Note: every value here is a machine-learned estimate of the named method's result; none was calculated or measured. Some random noise has been added.

Note that the ML-hybrid DFT (HSE06) binding energy (cost of moving the two defects far apart, all species neutral) for a single gold adatom and vanadium substituting for Te on neighbouring sites in single-layer MoTe₂ is about 2.06 eV.
Method: ML-hybrid DFT (HSE06); property: binding energy of the complex (> 0 is attractive) for neutral defects; structure: the (Sr(Si)–H(i)) defect complex in zinc-blende SiGe (F-43m, cubic, ordered alloy); value: 2.7 eV.
If you need the relaxed separation work for Cu(111) on molybdenum disilicide-type WSi₂(001) with 13.4 atoms of fluorine per square nanometre trapped beneath the film (remark: this method has passed no lab check, and failed one on pairs that react), ML-r2SCAN+rVV10 gives 0.6 J m⁻².
Property: interfacial work of separation; system: the In(101)/δ-MoN-type MoN(0001) interface with 1.1e15 atoms/cm² of hydrogen (remark: not checked against measurements); ML-DFT (r2SCAN) value: 0.4 J m⁻².
The segregation energy (best interface site versus semiconductor bulk, negative values favour pile-up) obtained with ML-DFT (r2SCAN) for a substitutional phosphorus atom in the interfacial region of Yb₃Ge₅/Si(111) (remark: an idealized interface) is -0.85 eV.
The interfacial dopant segregation energy that ML-DFT (r2SCAN) assigns to the a-Ta₀.₉Nb₀.₁O₂.₅/Si(001) heterointerface hosting the chlorine interstitial (remark: an idealized interface; a learned potential made the glass) is about -3.0 eV.
If ML-DFT (r2SCAN) is used for the Ti₃Au/Si(001) heterointerface hosting vanadium at an interstitial site (remark: an idealized interface), the resulting segregation energy per atom (most stable interface position minus a position inside the semiconductor) is -2.30 eV.
